Approximate values from a learned model (not first-principles results):

Compound  Space group  Case  Functional  Formation energy E_f [eV]
C1 Rh7 Sc8  Fm-3m  neutral vacant carbon site, at the C-rich extreme  ML-r2SCAN  0.86
Ge6O2Br  P3  neutral Br vacancy, Br-rich  ML-r2SCAN  2.54